Estimates for ideal, clean interfaces

| Crystal | Method | Remark | W_sep [J/m2] |
|---|---|---|---|
| diiron boride (101) [I4/mcm] deposited on CaMg2As2(10-11) [P-3m1] | ML-estimated r²SCAN+rVV10 | this method failed a lab check: work of separation | 1.4 |
| BaNbO3(100) [Pm-3m] deposited on barium titanate (100) [Amm2] | ML-estimated r²SCAN+rVV10 | this method failed a lab check: work of separation | 3.1 |
| Bi2Te2Se(0001) [R-3m] deposited on boron nitride (111)B [F-43m] | ML-estimated r²SCAN+rVV10 | - | 0.7 |
| lead sulfide (110) [Fm-3m] deposited on Sr2GeSe4(100) [Ama2] | ML-estimated r²SCAN+rVV10 | - | 0.7 |
| indium(110) [I4/mmm] deposited on LiC(101) [Immm] | ML-estimated r²SCAN+rVV10 | this method failed a lab check: work of separation | 0.4 |
| dysprosium(10-10) [P63/mmc] deposited on SiGe(110) [F-43m] | ML-estimated r²SCAN+rVV10 | this method failed a lab check: work of separation | 2.8 |
| P4/nmm NdOCl(001) on F-43m CdS(110) | ML-estimated r²SCAN+rVV10 | - | 0.4 |
| Pd13Te3(111) [Fd-3m] deposited on AuSn(0001) [P63/mmc] | ML-estimated r²SCAN+rVV10 | - | 2.9 |
| tungsten(110) [Im-3m] deposited on TiAlN2(001) [P4/mmm] [rock salt (100)] | ML-estimated r²SCAN+rVV10 | - | 3.3 |
| CoGa(110) [Pm-3m] deposited on tantalum triselenide (001) [P21/m] | ML-estimated r²SCAN+rVV10 | - | 1.1 |
| Fm-3m Fe3Si(110) on Pmn21 WTe2(001) | ML-estimated r²SCAN+rVV10 | - | 1.1 |
| niobium triselenide (10-1) [P21/m] deposited on silicon ditelluride (10-10) [P-3m1] | ML-estimated r²SCAN+rVV10 | - | 0.2 |
| hafnium pentatelluride (010) [Cmcm] deposited on RbYS2(11-20) [R-3m] | ML-estimated r²SCAN+rVV10 | this method failed a lab check: work of separation | 0.3 |
| ThIr5(0001) [P6/mmm] deposited on rubidium azide (001) [I4/mcm] | ML-estimated r²SCAN+rVV10 | this method failed a lab check: work of separation | 1 |
| P213 PdGa(111) on P63/mmc Cd(0001) | ML-estimated r²SCAN+rVV10 | - | 2.1 |
| Fm-3m Cu(111) on Pm-3m ThRh3(100) | ML-estimated r²SCAN+rVV10 | - | 3.8 |
| BaAg2(112) [Imma] deposited on thorium(111) [Fm-3m] | ML-estimated r²SCAN+rVV10 | - | 1.6 |
| NiMnSb(111) [F-43m] deposited on boron arsenate (100) [I-4] | ML-estimated r²SCAN+rVV10 | this method failed a lab check: work of separation | 1.8 |
| Pt6Si5(001) [P21/m] deposited on nickel arsenide (10-10) [P63/mmc] | ML-estimated r²SCAN+rVV10 | - | 1.9 |
| F-43m BeS(110) on Pca21 ZrO2(100) | ML-estimated r²SCAN+rVV10 | - | 0.9 |
| delafossite-structured PtCoO2(01−12)–copper(001) interface | ML-estimated r²SCAN+rVV10 | this method has passed no lab check, and failed one on pairs that react | 2.4 |
| Pm(0001) [P63/mmc] deposited on zinc sulfide (10-10) [P63mc] | ML-estimated r²SCAN+rVV10 | this method failed a lab check: work of separation | 2.1 |
| niobium phosphide (001) [I41md] deposited on lanthanum nitride (100) [Fm-3m] | ML-estimated r²SCAN+rVV10 | this method failed a lab check: work of separation | 2.3 |
| niobium-tin(111) [Pm-3n] deposited on ceria(111) [Fm-3m] | ML-estimated r²SCAN+rVV10 | this method failed a lab check: work of separation | 2.3 |